ML-r2SCAN predicts that iron-tungsten-aluminum-zirconium glass (44 at.% Fe, 36 at.% W, 13 at.% Al and 7 at.% Zr) (remark: a learned potential made the glass; the modulus is about 15% above a fully relaxed glass's) has an elastic modulus of 155 GPa.

ML-r2SCAN+rVV10 predicts that amorphous indium-silicon-selenium (11 at.% In, 33 at.% Si and 56 at.% Se) (remark: a learned potential made the glass) has an elastic modulus of 23.1 GPa.